Surrogate-model predictions

Compound & Method & Remark & Work of interfacial separation [J/m²] \\
\hline
Er(101̄1)/Ni₃B(010) & ML-r2SCAN+rVV10 & - & 4.4 \\
Hf₃Ge₂(100)/OsAl₂(001) & ML-r2SCAN+rVV10 & this method failed a lab check: work of separation & 3.2 \\
Y₃Ge₅(001)/V₂B₃(010) & ML-r2SCAN+rVV10 & - & 4.4 \\
ZrRu(110)/RuAl₂(001) & ML-r2SCAN+rVV10 & this method failed a lab check: work of separation & 3.8 \\
ZrIr₃(100)/Nb₃Se₄(101̄0) & ML-r2SCAN+rVV10 & - & 2.4 \\
Pt(100)/ZrTe(112̄0) & ML-r2SCAN+rVV10 & - & 3.5 \\
W₂B(211)/Co₂MnSn(110) & ML-r2SCAN+rVV10 & - & 4.3 \\
SrO(100)/Ba₂OTe(001) & ML-r2SCAN+rVV10 & - & 0.4 \\
Rh(110)/FeP₂(001) & ML-r2SCAN+rVV10 & this method failed a lab check: work of separation & 4.2 \\
Fm-3m LaSe(100) on I41/amd YSi2(001) & ML-r2SCAN+rVV10 & - & 1.5 \\
Nb₃Al₂C(100)/Al(100) & ML-r2SCAN+rVV10 & - & 3.3 \\
Sr₃P₂O₈(011̄2)/Sr₂B₂O₅(101) & ML-r2SCAN+rVV10 & - & 1.2 \\